# ML estimates for materials that may not exist (not simulated directly)

[an ML model of the study of adsorption in HSE06 (starting from r2SCAN's structures)] GaLaAs2(11-20) (R3m): adsorption energy E_ads of CO calculated with the HSE06 hybrid functional = -0.50 eV
[ML-RPBE] Y16Sb28Pt17Rh17(110) (Pna2_1): ΔE_H (RPBE) = -0.42 eV